Output of a DFT surrogate for possibly hypothetical materials (not calculations):

olivine-type Mg2SnSe4, (301) slab, from the bulk band edges by ML-HSE06 => ionization energy 6.62 eV
barium tin sulfide (Ba3SnS5) (space group Pnma), (101) slab, from the bulk band edges by ML-r²SCAN+rVV10 => ionization energy 4.74 eV
C12H6KN4Cl2S (space group P21/m), (001) surface, from the bulk band edges by ML-HSE06 => ionization energy 5.36 eV
bismuth niobium oxide (BiNb7O19) (space group P-6c2), (0001) slab, from the bulk band edges by ML-r²SCAN => ionization energy 8.43 eV